Surrogate-model predictions

[ML-estimated HSE] α-aluminium oxide, pair made of the N interstitial and a Lu-on-Al substitution (remark: shallow levels aren't counted): (0/1-) CTL above the VBM = 3.63 eV
[ML-HSE] o-hafnium dioxide (space group Pca2_1), pair made of the O self-interstitial and an Al-on-Hf substitution (remark: shallow levels aren't counted): (1+/0) CTL above the VBM = 1.35 eV